Surrogate-model predictions

At the ML-predicted r²SCAN+rVV10 level, NdMg2(110) grown on CrSi2(10-10) (remark: this method failed a lab check: work of separation) shows a work of separation of 3.11 J/m².
At the ML-predicted r²SCAN+rVV10 level, In(001) grown on MgCu2(110) shows a work of separation of 2.22 J/m².
At the ML-predicted r²SCAN+rVV10 level, Pnma PtSi(011) on Fm-3m ThP(100) shows a work of separation of 1.8 J/m².
At the ML-predicted r²SCAN+rVV10 level, P213 ZrOS(100) on I-42d AgGaS2(101) shows a work of separation of 1.24 J/m².
According to ML-predicted r²SCAN+rVV10, Pnma HfSi(001) on Pm-3m TmIn3(100) has a work of separation of 2.15 J/m².
According to ML-predicted r²SCAN+rVV10, Ba(110) on TiB(101) (FeB structure) (remark: this method has passed no lab check, and failed one on pairs that react) has a work of separation of 2 J/m².
According to ML-predicted r²SCAN+rVV10, Ba2Nb5O9(001) grown on Li2Se(110) (remark: this method failed a lab check: work of separation) has a work of separation of 0.76 J/m².
At the ML-predicted r²SCAN+rVV10 level, Pm-3m YbHg(110) on Fm-3m VN(100) shows a work of separation of 1.71 J/m².
At the ML-predicted r²SCAN+rVV10 level, AuSn(10-11) grown on PbS(100) (remark: this method failed a lab check: work of separation) shows a work of separation of 0.76 J/m².
According to ML-predicted r²SCAN+rVV10, Pm-3n V3Si(100) on Fm-3m SrS(100) (remark: this method failed a lab check: work of separation) has a work of separation of 1.03 J/m².
At the ML-predicted r²SCAN+rVV10 level, V3B2(201) grown on CaGeN2(001) (remark: this method failed a lab check: work of separation) shows a work of separation of 3.15 J/m².
At the ML-predicted r²SCAN+rVV10 level, Cu15Si4(110) grown on CaBr2(110) (remark: this method failed a lab check: work of separation) shows a work of separation of 0.45 J/m².